Mg4Te3S (space group Pmm2), Al-on-Mg substitution (AlMg) by an ML model of the study of a defect (r2SCAN+rVV10, against HSE06's band edges, with one trapped carrier's self-interaction removed) (remark: further charges may be stable) => defect's formation energy in mid-gap, under the growth that favours it 0.02 eV
IrSc3O6 (space group R-3), Be in an interstitial position (Be_i) by an ML model of the study of a defect (r2SCAN, against HSE06's band edges) (remark: further charges may be stable) => defect's formation energy in mid-gap, under the growth that favours it 4.18 eV
BeHgSe2 (space group I-42d), In-on-Se substitution (InSe), under the most favorable growth conditions for the defect by ML-r2SCAN with HSE06 band edges (remark: further charges may be stable) => formation energy with Fermi level in mid gap 2.47 eV
Cd4Se3Te (space group Pmn2_1), Se-on-Te antisite (SeTe), under the most favorable growth conditions for the defect by ML-r2SCAN+rVV10 with HSE06 band edges (remark: further charges may be stable) => formation energy with Fermi level in mid gap -0.07 eV
InSb (space group F-43m), Sn-on-In substitution (SnIn), under the most favorable growth conditions for the defect by ML-r2SCAN+rVV10 with HSE06 band edges (remark: further charges may be stable) => formation energy with Fermi level in mid gap 0.05 eV
Al2LiAsSe2 (space group I-4m2), Li vacancy (VLi), under the most favorable growth conditions for the defect by ML-r2SCAN+rVV10 with HSE06 band edges (remark: further charges may be stable) => formation energy with Fermi level in mid gap 0.64 eV
Al18Ba16SiO45 (space group P2_1), Ba vacancy (VBa), under the most favorable growth conditions for the defect by ML-r2SCAN with HSE06 band edges (remark: further charges may be stable) => formation energy with Fermi level in mid gap 1.31 eV
CuCaP (space group P6_3/mmc), Si-on-P substitution (SiP), under the most favorable growth conditions for the defect by ML-r2SCAN with HSE06 band edges (remark: further charges may be stable) => formation energy with Fermi level in mid gap -0.17 eV
NbGaMg2O6 (space group I4/m), Hf-on-Nb substitution (HfNb), under the most favorable growth conditions for the defect by ML-r2SCAN with HSE06 band edges (remark: further charges may be stable) => formation energy with Fermi level in mid gap -0.41 eV
Zn2SrO3 (space group P-3m1), Y-on-Sr substitution (YSr), under the most favorable growth conditions for the defect by ML-r2SCAN with HSE06 band edges (remark: further charges may be stable) => formation energy with Fermi level in mid gap -0.75 eV
HoRbS2 (space group R-3m), P-on-S substitution (PS), under the most favorable growth conditions for the defect by ML-r2SCAN+rVV10 with HSE06 band edges (remark: further charges may be stable) => formation energy with Fermi level in mid gap 1.37 eV
PtK2CsO2 (space group Pnnm), K vacancy (VK), under the most favorable growth conditions for the defect by ML-r2SCAN with HSE06 band edges (remark: further charges may be stable) => formation energy with Fermi level in mid gap 0.27 eV